A fitted model's guesses for known or invented materials

formula & symmetry & case & functional & remark & result \\
\hline
TiNi2 & C2/m & - & ML-r2SCAN meta-GGA & - & ΔH$_{f}$ -0.38 eV/atom \\
Sr$_{5}$TeCl$_{5}$F$_{3}$ & No. 164 & - & ML-r2SCAN meta-GGA & - & predicted bandgap energy 3.06 eV \\
Li6Np4ScPaTe12 & P31m & - & ML-r2SCAN+rVV10 & - & predicted bandgap energy 0.12 eV \\
MoBe$_{12}$(110) slab & No. 139 & - & ML-r2SCAN meta-GGA & - & vacuum work function 4.91 eV \\
CaGa$_{2}$As$_{2}$ & No. 166 & sulfur substituting for arsenic (S$_{\mathrm{As}}$) & ML-DD-RSH-CAM & further charges may be stable & (+/0) donor level above the valence band 0.36 eV \\
PaSnSc(101) slab & No. 139 & - & ML-RPBE & - & RPBE adsorption energy of H -0.80 eV \\
Ti3AuSb5 & P-421m & (100) surface & ML-r2SCAN+rVV10 & - & surface energy γ 0.98 J m-2 \\
YMg$_{9}$Cu$_{2}$ & No. 141 & - & ML-r2SCAN meta-GGA & - & elastic shear modulus 27.8 GPa \\
AgRaBr3 & P-1 & (10-1) surface & ML-r2SCAN meta-GGA & - & ionization energy 6.08 eV \\
La$_{3}$ZrNi$_{12}$(112) slab & No. 123 & - & ML-r2SCAN meta-GGA & - & vacuum work function 3.25 eV \\
Sn$_{3}$Ti–ZrO$_{2}$ interface & - & - & ML-r2SCAN meta-GGA & a learned potential made the glass; this method failed a lab check & metal gate effective work function 4.01 eV \\
amorphous Sb$_{0.41}$Te$_{0.37}$P$_{0.22}$ & - & - & ML-r2SCAN+rVV10 & a learned potential made the glass & mass density ρ$_{m}$ 5.48 g/cm^3 \\
Na$_{4}$MgIn(PS$_{4}$)$_{3}$ & No. 161 & - & ML-HSE06 hybrid DFT & - & total (electronic + ionic) dielectric constant 9.0 \\
Cu4AgSi & F-43m & - & ML-r2SCAN, quasi-harmonic to first order & - & α$_{V}$/3 at 300 K (r2SCAN) 19.1 ppm/°C \\
SrSnO$_{3}$(001) on Ca$_{3}$AsN(100) & - & - & ML-r2SCAN+rVV10 with HSE06 band edges & - & valence band offset (SrSnO$_{3}$ relative to Ca$_{3}$AsN) -3.52 eV \\
Mo$_{3}$Ge(110)/rhombohedral GeTe(11$\bar{2}$0) Schottky contact & - & - & ML-r2SCAN+rVV10 with HSE06 band edges & this method failed a lab check & electron Schottky barrier 0.55 eV \\
CoIn$_{2}$SnO$_{6}$ & No. 146 & - & ML-r2SCAN+U & without LO-TO splitting & highest optical phonon frequency at Γ 631 cm-1 \\
monoclinic Na3Sc2USe6 & #12 & - & ML-r2SCAN meta-GGA & - & effective mass (holes) 12.5 m₀ \\
PbY2SnO5 & Pnma & - & ML-r2SCAN+U & - & predicted bandgap energy 1.74 eV \\
Sc2(NH2)F5 & C2 & - & ML-r2SCAN meta-GGA & - & B$_{0}$ 39.1 GPa \\
Os(0001)/YF$_{3}$(010) Schottky contact & - & - & ML-r2SCAN+rVV10 with HSE06 band edges & this method failed a lab check & electron Schottky barrier 3.99 eV \\
amorphous Si$_{0.63}$Al$_{0.34}$Mg$_{0.03}$O$_{1.8}$ & - & - & ML-r2SCAN with HSE06's shift & a learned potential made the glass; this method failed a lab check & predicted Tauc-plot optical bandgap 6.50 eV \\
R-3m PtTe(0001) on P31c Si3N4(10-10) & - & - & ML-r2SCAN+rVV10 with HSE06 band edges & this method failed a lab check & electron Schottky barrier 4.64 eV \\
Mo$_{3}$N(100) slab & No. 38 & - & ML-r2SCAN meta-GGA & - & adsorption energy of OH calculated with the r²SCAN functional -1.29 eV \\
tetragonal BaTiO$_{3}$(210) on RhF$_{3}$(0001) & - & - & ML-r2SCAN+rVV10 with HSE06 band edges & - & valence band offset (BaTiO$_{3}$ relative to RhF$_{3}$) 0.61 eV \\
MgSnN2 & Pna21 & Sb on Sn's site & ML-r2SCAN with HSE06 band edges & further charges may be stable & (+/0) donor level above the valence band 2.24 eV \\
BaCo2(V2O7)2 & P-1 & - & ML-r2SCAN+U & - & effective mass (holes) 8.5 m₀ \\
Ga$_{5}$SiN$_{4}$ & No. 187 & - & ML-r2SCAN meta-GGA & - & B$_{0}$ 151 GPa \\
ZnMgCr$_{4}$Te$_{8}$ & No. 216 & - & ML-r2SCAN meta-GGA & - & predicted bandgap energy 0.26 eV \\
double-layer CrO$_{3}$ & - & - & ML-r2SCAN+rVV10 & this method failed a lab check & interlayer separation energy 0.283 J m-2 \\
AlAs/Al$_{0.875}$Ga$_{0.125}$As$_{0.6875}$Sb$_{0.3125}$ heterostructure, strained to InP (001) & - & - & ML-HSE06+SOC & this method failed a lab check & conduction band offset (Al$_{0.875}$Ga$_{0.125}$As$_{0.6875}$Sb$_{0.3125}$ relative to AlAs) 0.23 eV \\
Cu2HgSiSn2S2 & C2 & (001) surface & ML-r2SCAN meta-GGA & - & surface energy γ 0.38 J m-2 \\